Estimates for ideal, clean interfaces

Calculations on Pb(001) on Y2Si2O7(111) (thortveitite structure) with ML-r²SCAN+rVV10 (remark: this method failed a lab check: a work of adhesion's change between two substrates) yield a work of interfacial separation per unit area of 0.42 J m⁻².
Calculations on cubic TaN(100) on a tetragonal CuAlSe2(110) substrate with ML-r²SCAN+rVV10 (remark: this method failed a lab check: work of separation) yield an interface separation energy of 1.06 J m⁻².
With ML-r²SCAN+rVV10, we obtain for cubic YZn(100) on an α-Al(100) substrate an interface separation energy of 2.52 J m⁻².
With ML-r²SCAN+rVV10, we obtain for I4/mmm Pt2Si(112) on Cmcm ScSi(010) an interface separation energy of 3.18 J m⁻².
Calculations on body-centered cubic Mo(100) on a cubic PbSe(110) substrate with ML-r²SCAN+rVV10 (remark: this method failed a lab check: work of separation) yield an interface separation energy of 2.26 J m⁻².
With ML-r²SCAN+rVV10, we obtain for cubic PtSn2(110) on a cubic PdCu3(100) substrate an interface separation energy of 2.52 J m⁻².
Calculations on Pm-3m TbZn(110) on Pm-3m Pd3Sn(111) with ML-r²SCAN+rVV10 yield an interface separation energy of 2.85 J m⁻².
Calculations on TiSi2(001) (Fddd) on a NaCl-type NaH(100) substrate with ML-r²SCAN+rVV10 (remark: this method failed a lab check: work of separation) yield an interface separation energy of 0.79 J m⁻².
Calculations on the Al3Sc(111)–Ga-terminated Ti2GaC(0001) interface with ML-r²SCAN+rVV10 (remark: this method has passed no lab check, and failed one on pairs that react) yield a work of interfacial separation per unit area of 2.47 J m⁻².
Calculations on V(110) on Ta-ended Ta2N(10−11) (ε-Fe2N structure) with ML-r²SCAN+rVV10 (remark: this method has passed no lab check, and failed one on pairs that react) yield a work of interfacial separation per unit area of 5.08 J m⁻².
With ML-r²SCAN+rVV10, we obtain for rhombohedral NdAlO3(10-14) on a cubic HgF2(110) substrate an interface separation energy of 2.26 J m⁻².
Calculations on ζ-Fe2N-type W2C(010) on a cubic PdCu3(111) substrate with ML-r²SCAN+rVV10 yield an interface separation energy of 4.08 J m⁻².
With ML-r²SCAN+rVV10, we obtain for Pm-3n Mo3Si(100) on Cmcm ZrSi2(010) an interface separation energy of 4.14 J m⁻².
Calculations on cubic ThN(100) on an orthorhombic CoB(210) substrate with ML-r²SCAN+rVV10 yield an interface separation energy of 3.41 J m⁻².
Calculations on Fm-3m Ir(111) on P42/mnm RuO2(101) with ML-r²SCAN+rVV10 yield an interface separation energy of 2.64 J m⁻².
With ML-r²SCAN+rVV10, we obtain for tetragonal CoPt(001) on an anti-ThCr2Si2-type Gd2BiO2(103) substrate an interface separation energy of 2.54 J m⁻².
Calculations on Pnnm CuSe2(010) on Immm Rb2PtS2(001) with ML-r²SCAN+rVV10 (remark: this method failed a lab check: work of separation) yield an interface separation energy of 0.4 J m⁻².
Calculations on full-Heusler Co2MnAl(100) on a cubic YMg(110) substrate with ML-r²SCAN+rVV10 yield an interface separation energy of 3.21 J m⁻².
With ML-r²SCAN+rVV10, we obtain for trigonal HfSe2(0001) on a rhombohedral NaHoS2(10-11) substrate an interface separation energy of 0.25 J m⁻².
With ML-r²SCAN+rVV10, we obtain for cubic FeNi3(111) on a cubic AlSb(111)A substrate (remark: this method failed a lab check: work of separation) an interface separation energy of 2.39 J m⁻².
With ML-r²SCAN+rVV10, we obtain for orthorhombic Pd3B(001) on a L12 ScRh3(110) substrate an interface separation energy of 3.71 J m⁻².
With ML-r²SCAN+rVV10, we obtain for Fm-3m YPo(100) on Fm-3m Cu(100) an interface separation energy of 1.62 J m⁻².
Calculations on cubic ScS(100) on a cubic LaZn(110) substrate with ML-r²SCAN+rVV10 yield an interface separation energy of 1.24 J m⁻².
With ML-r²SCAN+rVV10, we obtain for Pm-3m PaIr3(111) on R-3m Bi3Se4(0001) an interface separation energy of 2.1 J m⁻².
With ML-r²SCAN+rVV10, we obtain for Pnnm FeP2(001) on Pca21 ZrO2(210) an interface separation energy of 1.64 J m⁻².
With ML-r²SCAN+rVV10, we obtain for orthorhombic YGe(001) on a monoclinic Ta6S(100) substrate an interface separation energy of 2.26 J m⁻².
With ML-r²SCAN+rVV10, we obtain for tetragonal LuVO4(110) on a cubic BaSe(100) substrate an interface separation energy of 0.37 J m⁻².
Calculations on rhombohedral Sr3P2O8(0001) on a cubic BaO(100) substrate with ML-r²SCAN+rVV10 yield an interface separation energy of 0.59 J m⁻².
With ML-r²SCAN+rVV10, we obtain for C2/c Nb2O5(100) on Pmc21 AlGaN2(100) [wurtzite (11-20)] an interface separation energy of 2.54 J m⁻².
Calculations on cubic ZrRu(111) on an anti-ThCr2Si2-type Gd2BiO2(001) substrate with ML-r²SCAN+rVV10 yield an interface separation energy of 3.33 J m⁻².
With ML-r²SCAN+rVV10, we obtain for the V(110)–Ta2Si(112) interface (remark: this method has passed no lab check, and failed one on pairs that react) a work of interfacial separation per unit area of 4.7 J m⁻².
Calculations on L21 Co2FeSi(110) on an orthorhombic Na2PtO2(001) substrate with ML-r²SCAN+rVV10 (remark: this method failed a lab check: work of separation) yield an interface separation energy of 1.14 J m⁻².